Machine-learning estimates for known or invented materials (not first-principles results):

With ML-r2SCAN, we obtain for BiTiO3 in No. 13 a distance to the next valence band of 0.070 eV.

With ML-r²SCAN+rVV10, we obtain for C16H11BrN2O2 in No. 2 a distance to the next valence band of 0.051 eV.

With ML-r2SCAN, we obtain for ordered RbTa1.5Nb1.5Se2O12 in No. 2 a distance to the next valence band of 0.009 eV.

With ML-r²SCAN+rVV10, we obtain for Ba8Nd14SnSe28S2 in No. 82 a distance to the next valence band of 0.733 eV.

With ML-r²SCAN+rVV10, we obtain for ordered GaSb0.25P0.75 in No. 15 a distance to the next valence band of 0.002 eV.

With ML-r2SCAN, we obtain for MoO2(PoO3) in Cc a distance to the next valence band of 0.172 eV.

With ML-r²SCAN+rVV10, we obtain for Na2MgI2Cl2 in No. 139 a distance to the next valence band of 0.008 eV.

With ML-r2SCAN, we obtain for Sr2VO4Cl in No. 57 a distance to the next valence band of 0.001 eV.

Calculations on Be3Al2Ge3As8 in No. 217 with ML-r2SCAN yield a distance to the next valence band of 0.000 eV.

Calculations on Tl2Hf(AsO4)2 in No. 7 with ML-r2SCAN yield a distance to the next valence band of 0.004 eV.

With ML-r2SCAN, we obtain for LaYV2O8 in No. 119 a distance to the next valence band of 0.016 eV.

With ML-r²SCAN+rVV10, we obtain for ZrH26C18Br4O5 in No. 12 a distance to the next valence band of 0.051 eV.